Estimates, from a fitted model

Table. ML-estimated average atomic volume [Å³ per atom].
Ga2SiO5 = 11.00
Li8Ga2O7 = 9.69
BaFH9O5 = 9.60
PPt = 15.71
NaZrCuSe3 = 22.0
YPd2Sn0.8Ge0.2 = 18.74
BaCeN4 = 16.04
Na3Zr2F11 = 13.57
Ta2Al18Hg3 = 17.70
Ho3Mn3Al2N = 18.10
Ca0.01Ba3.99Ni3F14 = 14.61
Gd2SiIr2O9 = 12.09
CoP2H14C4S10N2 = 14.19
KInAs2O7 = 14.69
Cu2EuSeO2 = 15.27
Sr2La2Ti2Cu2O11 = 12.31
H24PdC8N4Cl3O4 = 9.57
ScPSe2O8 = 13.57
Ce5Si4Pt2 = 23.9
Ca4Ge3H2O11 = 12.93
Cs2RbPd2F7 = 20.3
Ce3Co11Ga4 = 14.38
NbIF8 = 16.39
KPdF2Br = 20.2
CuZnGe4O9 = 11.22
BH5C0.4Li0.6SN2 = 10.76
Cu5P8Mo2O28 = 12.45
Ce2SnSi = 27.6
AsNF2 = 15.82
Sr1.7Y0.34F1.3 = 28.6
CoIO (P4/nmm) = 20.4
K5NaSe4Cl2O12 = 18.37